According to an ML model of an optimally tuned hybrid with spin-orbit coupling, CdAsTe in I212121 has a predicted electronic band gap of 1.2 eV. At the ML-r2SCAN meta-GGA level, Sr2Pd4Ga3Bi in I-4 shows a modulus of rigidity (G) of 19 GPa. According to ML-HSE06 hybrid DFT, the (010) surface of Ca2YFe3Sn2O12 in P1 (from the bulk band edges) has an IP of 7.0 eV. At the ML-r2SCAN+rVV10 level, amorphous Sb52Ba48 oxide (remark: a learned potential made the glass) shows a mass density (ρ) of 5.4 g/cc. According to ML-r2SCAN with HSE06 band edges, the Zn_Se defect in zinc monoselenide (ZnSe) in P63mc (remark: further charges may be stable) has an E(0/1+) - E_VBM of 1.5 eV. According to ML-HSE06 hybrid DFT, La8O8Te3Se in P4/mmm has a high-frequency relative permittivity of 5.8. According to ML-r2SCAN meta-GGA, the (150) surface of YLuSOF2 in Cmcm has a specific surface energy of 0.8 J/m2. At the ML-r2SCAN meta-GGA level, amorphous zirconium-tungsten (78 at.% Zr and 22 at.% W) (remark: a learned potential made the glass) shows a per-atom formation energy of 0.2 eV/atom.